# Surrogate-model predictions for materials that may not exist

monoclinic K3MoO4 in P2/c, (1 0 -1) surface by ML-r²SCAN => IP 1.52 eV